Machine-learning estimates for known or invented materials:

When AgInSn (space group P321) is calculated with ML-r²SCAN, the lowest principal unscreened plasma frequency is 5.07 eV. We ran ML-r²SCAN on Ag8Pd7Pt (space group P3m1) and found that its lowest principal unscreened plasma frequency is 4.86 eV.